Properties predicted by machine learning (not first-principles results).

[ML-r²SCAN] cubic K2NaTlF6 (Fm-3m): v_l = 4.1 km/s
[ML-r²SCAN] triclinic W2Al3Ge (P1): v_l = 5.7 km/s
[ML-r²SCAN] tetragonal La6Y2Ga4Ru27Pt9 (P4/m): v_l = 4.8 km/s
[ML-r²SCAN] rhombohedral Ca6CoRh2Pd (R3): v_l = 4.1 km/s